YTh2Al8Ga6Pt [P-31c], (11-20) surface plane by ML-r2SCAN => surface energy γ 1.05 J m⁻²
Mg2SrCa2Ge2N6 [C2/c], (110) surface plane by ML-r2SCAN => surface energy γ 1.22 J m⁻²
BaAgGeTaO6 [F-43m], (110) surface plane by ML-r2SCAN => surface energy γ 1.08 J m⁻²
LaRh4Ir2 [I4/mmm], (103) surface by ML-r2SCAN => surface energy γ 1.86 J m⁻²
FeCaInSe3 [I-42d], (106) surface plane by ML-r2SCAN+rVV10 => surface energy γ 0.45 J m⁻²
CsCa2Br5 [P1], (010) surface plane by ML-r2SCAN+rVV10 => surface energy γ 0.26 J m⁻²
LiMg4Hg2AlTe8 [I-4m2], (213) surface by ML-r2SCAN => surface energy γ 0.36 J m⁻²
Sr2AuAs [Amm2], (001) surface plane by ML-r2SCAN+rVV10 => surface energy γ 0.67 J m⁻²
Sc4CeBi5 [I4/m], (001) surface plane by ML-r2SCAN+rVV10 => surface energy γ 0.67 J m⁻²
La3Zr5N8 [R-3m], (01-12) surface plane by ML-r2SCAN => surface energy γ 1.10 J m⁻²
La2IrSn3 [Cm], (11-1) surface plane by ML-r2SCAN => surface energy γ 0.80 J m⁻²
Ho2Sn3Se6 [C2/m], (10-1) surface plane by ML-r2SCAN+rVV10 => surface energy γ 0.39 J m⁻²
IrP2O5 [C2/c], (110) surface plane by ML-r2SCAN => surface energy γ 0.31 J m⁻²
Au5Tl [P6/mmm], (11-21) surface plane by ML-r2SCAN => surface energy γ 0.68 J m⁻²
Sr2Ho3Te6 [C2/m], (31-3) surface plane by ML-r2SCAN => surface energy γ 0.39 J m⁻²
BaCu2GeSeS3 [P-1], (1-10) surface plane by ML-r2SCAN => surface energy γ 0.39 J m⁻²
Hf3LiCu2 [P-3m1], (0001) surface plane by ML-r2SCAN => surface energy γ 1.44 J m⁻²
Ni3IrO8 [P2/m], (22-1) surface plane by ML-PBEsol => surface energy γ 1.00 J m⁻²
CaLa6Y5 [C2/m], (71-1) surface by ML-r2SCAN => surface energy γ 0.81 J m⁻²
Mn5GePo3 [P4/nmm], (101) surface plane by ML-r2SCAN+rVV10 => surface energy γ 0.50 J m⁻²
Li3TlCl6 [R3], (2-1-13) surface plane by ML-r2SCAN => surface energy γ 0.21 J m⁻²
Y3GaZn [Cmcm], (113) surface plane by ML-PBEsol => surface energy γ 1.16 J m⁻²
Sc6FeSb2 [P-62m], (21-30) surface plane by ML-r2SCAN+rVV10 => surface energy γ 1.26 J m⁻²
Ti2Be3 [Cmcm], (101) surface plane by ML-r2SCAN => surface energy γ 2.44 J m⁻²
Ba4AuP2 [Imma], (121) surface plane by ML-r2SCAN => surface energy γ 0.40 J m⁻²
Sn7WO16 [R-3], (0001) surface plane by ML-r2SCAN => surface energy γ 0.97 J m⁻²
Sc5Ga3 [I4/mcm], (114) surface plane by ML-r2SCAN+rVV10 => surface energy γ 1.58 J m⁻²
Ti5Zr7N8 [R3m], (20-25) surface plane by ML-r2SCAN => surface energy γ 1.92 J m⁻²
YScS3 [P21/m], (001) surface plane by ML-r2SCAN+D4 => surface energy γ 0.59 J m⁻²
PbLa3W4O14 [P63mc], (10-13) surface plane by ML-r2SCAN+U => surface energy γ 1.12 J m⁻²
Zn5N3 [P-31m], (2-1-12) surface plane by ML-PBEsol => surface energy γ 0.72 J m⁻²
LaZr2BN2 [P-3m1], (0001) surface plane by ML-r2SCAN => surface energy γ 1.62 J m⁻²